Estimated by a model fitted to DFT

## rhombohedral IrF<sub>3</sub>(01-12)/β-TeO<sub>3</sub>(01-12)
ML-estimated r²SCAN+rVV10 results
ideal work of separation (W<sub>sep</sub>): 2.9 J m⁻²

## Pm-3m LaCd(100) on P-3m1 Rb2PtC2(10-10)
ML-estimated r²SCAN+rVV10 results
remark: this method failed a lab check: work of separation
ideal work of separation (W<sub>sep</sub>): 0.3 J m⁻²